Formula, Space group, Case, Functional, Result
Sc5B4N2H2, R3m, (10-14) surface, an ML model of the study of adsorption in HSE06+D4 (starting from r2SCAN's structures), adsorption energy of H2O by HSE06+D4 -1.2 eV
OsFeZr, Imma, (010) surface, an ML model of the study of adsorption in HSE06 (starting from r2SCAN+rVV10's structures), adsorption energy of S by HSE06 -3.3 eV
MgLuTl2, Cmme, (001) surface, ML-r2SCAN, adsorption energy of N by r2SCAN -1.4 eV
Ir6Ca2Sb, C2/m, (001) surface, ML-RPBE, adsorption energy of H by RPBE -0.6 eV
PtNb3Si6Te6, P3m1, (0001) surface, "ML-BEEF-vdW, on RPBE's structures", adsorption energy of H by BEEF-vdW 0.5 eV
Al5Cu2Sc, I4/mmm, (114) surface, an ML model of the study of adsorption in HSE06 (starting from r2SCAN's structures), adsorption energy of H by HSE06 -0.5 eV
La2MgCu2B2Pb2S10, Pnma, (100) surface, an ML model of the study of adsorption in HSE06+D4 (starting from r2SCAN's structures), adsorption energy of NH3 by HSE06+D4 -1.1 eV
FeMg16Se3, Im-3m, (211) surface, ML-RPBE, adsorption energy of OH by RPBE -1.6 eV
In2Cu, Fm-3m, (111) surface, ML-r2SCAN, adsorption energy of O by r2SCAN 0.9 eV
Pb3InZr5, P6_3/mcm, (10-10) surface, ML-RPBE, adsorption energy of H by RPBE -0.9 eV
MoAl6O12, R-3, (0001) surface, ML-RPBE, adsorption energy of N by RPBE 2.3 eV
Al8Cu7Hg2Ir, I4/mmm, (001) surface, an ML model of the study of adsorption in HSE06 (starting from r2SCAN's structures), adsorption energy of Cl by HSE06 0.2 eV
PtZrSi6, P4/mmm, (103) surface, ML-r2SCAN, adsorption energy of O by r2SCAN -1.6 eV
Ti3Th2N4, P-3m1, (01-13) surface, ML-RPBE, adsorption energy of H by RPBE -1.0 eV
Sc7Cr2SiRh9N16, R-3m, (10-14) surface, ML-RPBE, adsorption energy of H by RPBE -0.6 eV
VMg15, P-6m2, (11-21) surface, an ML model of the study of adsorption in HSE06+D4 (starting from r2SCAN's structures), adsorption energy of H by HSE06+D4 -0.4 eV